Approximate values from a learned model for possibly hypothetical materials (not first-principles results).

ML-r²SCAN+rVV10 with HSE06 band edges run on Fe(110)/In2O3(110) (bixbyite structure) finished: n-type barrier height = -0.5 eV
ML-r²SCAN+rVV10 with HSE06 band edges run on CuInSe2(110) covered by MoGe2(101) (remark: this method failed a lab check) finished: n-type barrier height = -0.1 eV
ML-r2SCAN run on AlPd2Ca2(112) surface [Immm] finished: OH adsorption energy (r2SCAN) = -2.1 eV
ML-r²SCAN+rVV10 run on monolayer PtS2 on Rh(100) finished: ideal work of separation (unrelaxed) = 2.2 J/m2
ML-r2SCAN run on PbK4F6(10-10) surface [R-3c] finished: ionization potential (IP) = 5.2 eV
ML-r2SCAN run on amorphous Ti87Pb13 oxide (remark: a learned potential made the glass) finished: dielectric constant κ (static) = 32
ML-HSE06 run on GeTaWS7(10-1) surface [P1], from the bulk band edges finished: ionization potential (IP) = 5.9 eV
ML-r²SCAN+U run on LaCaON(012) surface [Pmma] finished: ionization potential (IP) = 2.7 eV
ML-r²SCAN+rVV10 with HSE06 band edges run on MgCl2(0001) with a LiOH(001) overlayer finished: valence band offset Ev(LiOH) − Ev(MgCl2) = 2.9 eV
ML-r²SCAN+rVV10 run on Zn(0001)/SnO(001) (litharge structure) (remark: this method failed a lab check) finished: W_sep = 0.5 J/m2
ML-r²SCAN+U run on CaMg4O5 [C2/m] (remark: without LO-TO splitting) finished: ω_max(Γ) = 602 cm⁻¹
ML-r2SCAN run on Mg2Li3SbO6 [C2/m] finished: low-frequency dielectric constant = 14
ML-r2SCAN run on AlInZnSiP4 [I-4] finished: G = 49 GPa
ML-r2SCAN run on Tl4SbH4I3F28 [P-1] finished: low-frequency dielectric constant = 9
ML-r²SCAN+U run on Sr3CoFeO5 [Cm] finished: estimated band gap = 1.5 eV
ML-r²SCAN with HSE06 band edges run on TbPO4 (terbium phosphate) [I41/amd], zirconium at the terbium position (remark: further charges may be stable; 4f levels left out) finished: (+1/0) charge transition level above the VBM = 5.1 eV